Surrogate-model predictions

Sr-ended cubic perovskite-structured SrVO<sub>3</sub>(001) covered by Pb(001) | ML-r2SCAN+rVV10 (remark: this method has passed no lab check, and failed one on pairs that react) | reversible work per unit area to separate the interface into two free surfaces: 0.59 J/m²
P-6m2 WN(0001) on Pm-3m Cu3Au(110) | ML-r2SCAN+rVV10 | work per unit area to separate the interface into two free surfaces: 4.04 J/m²
Pm-3m TmMg(100)/I4/mcm Ta<sub>2</sub>B(101) interface | ML-r2SCAN+rVV10 | work per unit area to separate the interface into two free surfaces: 3.45 J/m²
Fm-3m Ag(111) on Cmcm ZrSi2(010) | ML-r2SCAN+rVV10 | work per unit area to separate the interface into two free surfaces: 2.39 J/m²
F-43m CdS(110)/R-3m NaInSe<sub>2</sub>(10-14) interface | ML-r2SCAN+rVV10 | work per unit area to separate the interface into two free surfaces: 0.56 J/m²
Pm-3m HoTl(110) on I-42m V3S(100) | ML-r2SCAN+rVV10 | work per unit area to separate the interface into two free surfaces: 2.76 J/m²
Pnma NiSi(111) on P4/nmm LaCuOSe(101) | ML-r2SCAN+rVV10 (remark: this method failed a lab check: work of separation) | work per unit area to separate the interface into two free surfaces: 1.52 J/m²
Fd-3m SrPd<sub>2</sub>(111)/Fm-3m DyH<sub>2</sub>(111) interface | ML-r2SCAN+rVV10 | work per unit area to separate the interface into two free surfaces: 1.54 J/m²
Pmmn Ag<sub>3</sub>Sn(100)/R-3m LaCuO<sub>2</sub>(01-12) interface | ML-r2SCAN+rVV10 (remark: this method failed a lab check: work of separation) | work per unit area to separate the interface into two free surfaces: 0.76 J/m²
Fm-3m VN(100)/Fddd RuAl<sub>2</sub>(111) interface | ML-r2SCAN+rVV10 (remark: this method failed a lab check: work of separation) | work per unit area to separate the interface into two free surfaces: 2.1 J/m²
P4/nmm InBi(001) on Fm-3m LaBi(100) | ML-r2SCAN+rVV10 | work per unit area to separate the interface into two free surfaces: 0.64 J/m²
Pm-3m ThRh3(100) on C2/m TiO(20-1) | ML-r2SCAN+rVV10 | work per unit area to separate the interface into two free surfaces: 4.67 J/m²
P6<sub>3</sub>/mmc Ti(10-10)/Pnma Ca<sub>2</sub>Sn(001) interface | ML-r2SCAN+rVV10 (remark: this method failed a lab check: work of separation) | work per unit area to separate the interface into two free surfaces: 1.91 J/m²
Pm-3m YPt<sub>3</sub>(110)/F-43m AlAs(110) interface | ML-r2SCAN+rVV10 (remark: this method failed a lab check: work of separation) | work per unit area to separate the interface into two free surfaces: 3.08 J/m²
P2<sub>1</sub>/m TaSe<sub>3</sub>(10-2)/Pnma SrGd<sub>2</sub>O<sub>4</sub>(001) interface | ML-r2SCAN+rVV10 (remark: this method failed a lab check: work of separation) | work per unit area to separate the interface into two free surfaces: 0.91 J/m²
Fm-3m Rb<sub>2</sub>S(110)/P-3m1 Ho<sub>2</sub>O<sub>2</sub>Se(01-11) interface | ML-r2SCAN+rVV10 | work per unit area to separate the interface into two free surfaces: 0.48 J/m²
P21/m MoTe2(001) on Pbcn Mo2C(101) | ML-r2SCAN+rVV10 | work per unit area to separate the interface into two free surfaces: 1.85 J/m²
F-43m ScPdSb(110)/P-4m2 CdZnTe<sub>2</sub>(100) [zincblende (110)] interface | ML-r2SCAN+rVV10 | work per unit area to separate the interface into two free surfaces: 1.55 J/m²
La(001) on TaB(111) (CrB structure) | ML-r2SCAN+rVV10 (remark: this method has passed no lab check, and failed one on pairs that react) | reversible work per unit area to separate the interface into two free surfaces: 2.97 J/m²
Fd-3m ZrMo<sub>2</sub>(100)/Pnma Sb<sub>2</sub>S<sub>3</sub>(100) interface | ML-r2SCAN+rVV10 (remark: this method failed a lab check: work of separation) | work per unit area to separate the interface into two free surfaces: 3.49 J/m²
Fm-3m HfC(100)/Pm-3m MgAg(100) interface | ML-r2SCAN+rVV10 | work per unit area to separate the interface into two free surfaces: 2.63 J/m²
Sr(001) on V-ended V3Si(001) (A15 structure) | ML-r2SCAN+rVV10 (remark: this method has passed no lab check, and failed one on pairs that react) | reversible work per unit area to separate the interface into two free surfaces: 1.77 J/m²
P6<sub>3</sub>/mmc WSe<sub>2</sub>(0001)/P6<sub>3</sub>mc CdSe(0001)B interface | ML-r2SCAN+rVV10 | work per unit area to separate the interface into two free surfaces: 0.31 J/m²
I4/mcm Ba<sub>3</sub>SiO<sub>5</sub>(110)/Pmc2<sub>1</sub> AlInN<sub>2</sub>(100) [wurtzite (11-20)] interface | ML-r2SCAN+rVV10 | work per unit area to separate the interface into two free surfaces: 2 J/m²